Machine-learning estimates (not simulated directly).

[ML-r2SCAN+rVV10 with HSE06 band edges] film of orthorhombic molybdenum trioxide (100) on cubic silver hexafluoroantimonate (100): valence offset (film less substrate) = -1.32 eV
[ML-r2SCAN+rVV10 with HSE06 band edges] I4/mcm SrS2(100) on Fd-3m Ge(100): valence offset (film less substrate) = -0.93 eV
[ML-r2SCAN+rVV10 with HSE06 band edges] film of perovskite gadolinium orthogallate (100) on Mg4As2O(001) (I4/mmm) (remark: 4f levels left out): valence offset (film less substrate) = -3.72 eV
[ML-r2SCAN+rVV10 with HSE06 band edges] film of rhombohedral Sr3P2O8(0001) on hexagonal BaAgP(10-10): valence offset (film less substrate) = -3.52 eV